Estimates for ideal, clean interfaces

Calculations on the Nb₂O₅(111) (B-type pentoxide type)–CuZn(110) interface with estimated r2SCAN+rVV10 (remark: this method failed a lab check: a work of adhesion's change between two substrates) yield a work of separation W_sep of 0.69 J m⁻².

Calculations on a rock-salt GdSb(100)/cubic Pd₁₃Te₃(100) stack with estimated r2SCAN+rVV10 yield a work of separation W_sep of 2.53 J m⁻².